Formula; Space group; Case; Functional; Remark; Result
MoB/ZnO(10-10) contact; -; -; ML-r²SCAN; -; γ_int 2.12 J m-2
SiGe (Ge fraction 0.40625)/SiGe (Ge fraction 0.5) heterostructure (substrate: Si(110)); -; -; ML-HSE06 with spin–orbit coupling; this method failed a lab check; CBO (Si0.5Ge0.5 relative to Si0.59375Ge0.40625) 0.02 eV
Ni4Sb11Te5Pd4; Cm; Te–Ni exchange defect, charge: 0; ML-r²SCAN; -; formation energy of a close antisite pair 2.34 eV
Ca2Gd4VNi2O12; C2; -; ML-r2SCAN+U and HSE06; -; static dielectric constant 19.6
monolayer SnSe2 on Sn(100); -; -; ML-r2SCAN+rVV10 with HSE06 band edges; this method failed a lab check; n-type Schottky barrier height 0.06 eV
NaNH2; Fddd; nitrogen-on-hydrogen antisite defect (N_H); ML-DD-RSH-CAM; further charges may be stable; (+/0) defect level above the top of the valence band 2.38 eV
LaSb5O14; P2_1; -; ML-HSE06; -; predicted energy band gap 3.00 eV
Au2Ti2O7; P-1; Au–Ti exchange defect, charge: 0; ML-r²SCAN; -; formation energy of a close antisite pair 1.93 eV
Ni3(BO3)2; Pnnm; evaluated at temperature T = 300 K; ML-r2SCAN+U; -; isotope-pure lattice thermal conductivity (LTC) 12.4 W/m·K
InGaSb (In fraction 0.125)/InGaSb (In fraction 0.3125) heterostructure (substrate: InP(001)); -; -; ML-HSE06 with spin–orbit coupling; this method failed a lab check; VBO (In0.125Ga0.875Sb relative to In0.3125Ga0.6875Sb) -0.06 eV
BaZr0.5Sn0.5O3/Y0.5Bi0.5ScO3 heterostructure (substrate: PbSnO3(001)); -; -; an ML model of a dielectric-dependent hybrid with spin–orbit coupling; this method failed a lab check; VBO (BaZr0.5Sn0.5O3 relative to Y0.5Bi0.5ScO3) -1.34 eV
Ti3Pd5 on GaN(10-10); -; -; ML-r²SCAN; -; γ_int 0.45 J m-2